ML estimates for known or invented materials:

When C replacing O in LaPbO$_3$ (P$\bar{3}$1m, #162) is calculated with ML-hybrid DFT (HSE06) (remark: further charges may be stable), the E(+1/0) - E$_{VBM}$ is 1.70 eV.

When a-Si$_{0.89}$Ba$_{0.11}$O$_{1.37}$N$_{0.34}$ is calculated with ML-r²SCAN+rVV10 (remark: a learned potential made the glass), the modulus of elasticity is 82 GPa.

When a stack with a mixed oxide of aluminum (50%) and vanadium (50%) between amorphous SiO$_2$ and amorphous HfO$_2$ is calculated with ML-DFT (r2SCAN) (remark: a learned potential made the glass; this method failed a lab check; the HfO2 is largely crystalline), the ΔV$_{th}$ is 0.029 V.

We ran an ML model of a learned potential on a-Si$_8$Sb$_{22}$S$_{70}$ (at.%) and found that its mass density is 3.10 g/cm3.